# Predictions of a model fitted to DFT for possibly hypothetical materials (not simulated directly)

crystal & space group & system & method & remark & result \\
\hline
Sm6MoO12 & R-3 & interstitial Mo & ML-HSE & further charges may be stable; 4f levels left out & (+/0) donor level above the valence band 3.27 eV \\
orthorhombic PdSiS₃ & Pbam, no. 55 & (010) facet & ML-r²SCAN & - & ionization potential (IP) 6.27 eV \\
amorphous Fe₀.₅₆B₀.₃₁Zr₀.₀₇Ge₀.₀₆ & - & - & ML-r²SCAN & a learned potential made the glass & volumetric mass density 7.04 g/cm^3 \\
orthorhombic AgCoNpO₄ & Imma, no. 74 & Ag vacancy hopping, ion charge: 1, path: the easiest & ML-r²SCAN+U on a learned potential's paths & - & migration energy 0.36 eV \\